# Learned estimates of DFT results for known or invented materials

We ran ML-r2SCAN+rVV10 on ordered GaSb0.75P0.25 (space group P-43m, No. 215) and found that its phonon contribution to the Helmholtz free energy (T = 1000 K) is -408 meV/atom.
We ran ML-r2SCAN on OsO2F (space group Cc, No. 9) and found that its phonon contribution to the Helmholtz free energy (T = 1000 K) is -216 meV/atom.
We ran ML-r2SCAN on CaY4Ti5In (space group Pmc21, No. 26) and found that its phonon contribution to the Helmholtz free energy (T = 1000 K) is -430 meV/atom.
We ran ML-r2SCAN+rVV10 on KZnP (space group P4/nmm) and found that its phonon contribution to the Helmholtz free energy (T = 1000 K) is -399 meV/atom.